WPtP(10-10) surface in P-62m was studied in ML-DFT (r2SCAN), where its work function equals 4.81 eV.